Calculated results with some random noise added

## bixbyite In2O3 (Ia-3), defect pair of zirconium at the indium position and tungsten at the indium position
approximate HSE06 results
binding energy of the complex (positive = bound) for (W_In–Zr_In) (q = +4) from W_In (q = +3) + Zr_In (q = +1): -0.98 eV

## wurtzite ZnO (P63mc), Mg on Zn's site next to S on O's site
approximate HSE06 results
remark: the host may rearrange around S_O(+2)
binding energy of the complex (positive = bound) for (Mg_Zn–S_O) (q = +2) from Mg_Zn (q = 0) + S_O (q = +2): -0.2 eV

## monoclinic ZrO2, diffusion of zirconium-site lanthanum via zirconium vacancies, charge state -5
approximate HSE06 results
migration barrier along [0 0 1]: 2.58 eV

## α-quartz SiO2, defect pair of nitrogen at the oxygen position and carbon at the oxygen position
approximate HSE06 results
remark: C_O–N_O(+3) may not be converged; the host may rearrange around C_O–N_O(+3)
binding energy of the complex (positive = bound) for (C_O–N_O) (q = +3) from C_O (q = +2) + N_O (q = +1): 2.69 eV

## diamond cubic Si, defect pair of an interstitial fluorine atom and substitutional platinum
approximate HSE06 results
binding energy of the complex (positive = bound) for (Pt_Si–F_i) (q = 0) from Pt_Si (q = -1) + F_i (q = +1): 1.23 eV

## SrTiO3 (I4/mcm), Hf migration by the interstitial mechanism, tetragonal, charge +3, unpaired electrons: 1
approximate r2SCAN results
Em (3D): 2.33 eV

## 4H-SiC, defect pair of titanium at the silicon position and fluorine at the carbon position
approximate HSE06 results
(0/+) donor level above the valence band: 1.87 eV

## cubic GaP, defect pair of a gallium vacancy and zinc at the gallium position
approximate HSE06 results
remark: Zn_Ga–v_Ga(0) can rearrange into a lower defect; the host may rearrange around Zn_Ga–v_Ga(0); Zn_Ga–v_Ga(-1) can rearrange into a lower defect; the host may rearrange around Zn_Ga–v_Ga(-1); Zn_Ga–v_Ga can rearrange into a lower defect
(-/0) acceptor level below the conduction band: 1.46 eV

## HfSiO4 (I41/amd), La on Hf's site next to Y on Hf's site
approximate HSE06 results
(2-/-) double acceptor level above the valence band: 0.88 eV

## monoclinic Ga2O3, defect pair of indium at the gallium position and carbon at the oxygen position
approximate HSE06 results
remark: the host may rearrange around C_O–In_Ga(+2); the host may rearrange around C_O(+2)
binding energy of the complex (positive = bound) for (C_O–In_Ga) (q = +2) from C_O (q = +2) + In_Ga (q = 0): 0.03 eV

## CaF2 (Fm-3m), vacancy of Ca next to a vacancy of F
approximate HSE06 results
remark: the host may rearrange around v_Ca(0)
binding energy of the complex (positive = bound) for neutral pair from neutral constituents: 7.31 eV

## rhombohedral LaAlO3 (R-3c), Sr on La's site next to a vacancy of O
approximate HSE06 results
binding energy of the complex (positive = bound) for (Sr_La–V_O) (q = +1) from Sr_La (q = -1) + V_O (q = +2): 0.44 eV

## 2H-AlN, defect pair of an interstitial hydrogen atom and magnesium at the aluminum position
approximate HSE06 results
binding energy of the complex (positive = bound) for Fermi level at the valence band maximum: 0.69 eV

## alpha-quartz GeO2 (P3121), defect pair of yttrium at the germanium position and fluorine at the oxygen position
approximate HSE06 results
remark: Y_Ge can rearrange into a lower defect
binding energy of the complex (positive = bound) for (F_O–Y_Ge) (q = +1) from F_O (q = +1) + Y_Ge (q = 0): 1.63 eV

## monoclinic HfO2, defect pair of scandium at the hafnium position and nitrogen at the oxygen position
approximate HSE06 results
remark: N_O–Sc_Hf(+3) has rearranged away from the named sites
binding energy of the complex (positive = bound) for (N_O–Sc_Hf) (q = +3) from N_O (q = +4) + Sc_Hf (q = -1): 1.63 eV

## zircon-type ZrSiO4, diffusion of oxygen-site chlorine via oxygen vacancies, charge state +3
approximate r2SCAN results
Em (3D): 3.41 eV

## periclase (MgO), defect pair of an interstitial hydrogen atom and fluorine at the oxygen position
approximate HSE06 results
binding energy of the complex (positive = bound) for neutral pair from neutral constituents: 4.22 eV

## rutile SnO2 (P42/mnm), Al on Sn's site next to Zn on Sn's site
approximate HSE06 results
remark: the host may rearrange around Al_Sn–Zn_Sn(0)
binding energy of the complex (positive = bound) for neutral pair from neutral constituents: 1.39 eV

## YF3 (Pnma), Co migration by the interstitial mechanism, orthorhombic, charge 0, unpaired electrons: 1
approximate r2SCAN results
migration barrier along [0 1 0]: 0.12 eV

## h-BN (P63/mmc), B on N's site next to Si on B's site
approximate HSE06 results
remark: B_N(+1) may not be converged
binding energy of the complex (positive = bound) for Fermi level at the valence band maximum: 0.01 eV

## monoclinic ZrHfO4 (Pc), defect pair of lanthanum at the hafnium position and gallium at the hafnium position, atomically ordered alloy
approximate HSE06 results
remark: the host may rearrange around Ga_Hf–La_Hf(0)
binding energy of the complex (positive = bound) for neutral pair from neutral constituents: 1.73 eV

## tungstenite (WS2) (P63/mmc), defect pair of chlorine at the sulfur position and chlorine at the sulfur position
approximate HSE06 results
(0/+) donor level above the valence band: 0.81 eV

## wurtzite BeO, germanium diffusing interstitially, charge state +4
approximate r2SCAN results
remark: In r2SCAN another form that isn't compact lies up to 0.2 eV below the one that the barrier counts from
Em (3D): 2.51 eV

## zinc-blende CdTe (F-43m), As on Te's site next to Cl on Te's site
approximate HSE06 results
binding energy of the complex (positive = bound) for neutral pair from neutral constituents: 2.01 eV

## wurtzite GaN (P63mc), defect pair of an interstitial hydrogen atom and tin at the gallium position
approximate HSE06 results
binding energy of the complex (positive = bound) for neutral pair from neutral constituents: 1.45 eV

## anatase TiO2, molybdenum diffusing interstitially, charge state +6
approximate HSE06 results
Em (3D): 2.54 eV

## diamond (C), defect pair of substitutional magnesium and substitutional germanium
approximate HSE06 results
(-/0) acceptor level above the valence band: 4.24 eV

## 2H-WSe2, defect pair of phosphorus at the selenium position and nitrogen at the selenium position
approximate HSE06 results
remark: N_Se–P_Se(-2) has its parts in two layers
binding energy of the complex (positive = bound) for (N_Se–P_Se) (q = -2) from N_Se (q = -1) + P_Se (q = -1): 0.16 eV

## zinc-blende BAs, silicon diffusing interstitially, charge state 0
approximate r2SCAN results
Em (3D): 1.92 eV

## zinc-blende ZnTe, hafnium diffusing interstitially, charge state +2
approximate r2SCAN results
Em (3D): 0.9 eV

## 2H-MoS2 (P63/mmc), defect pair of a molybdenum vacancy and oxygen at the sulfur position
approximate HSE06 results
remark: O_S–v_Mo(-3) may not be converged; at or just beyond a band edge in HSE06
(3-/2-) triple acceptor level below the conduction band: 0.47 eV

## β-Si3N4 (P63/m), C on Si's site next to interstitial O
approximate HSE06 results
remark: C_Si–O_i(0) can rearrange into a lower defect; C_Si–O_i can rearrange into a lower defect
binding energy of the complex (positive = bound) for neutral pair from neutral constituents: 1.77 eV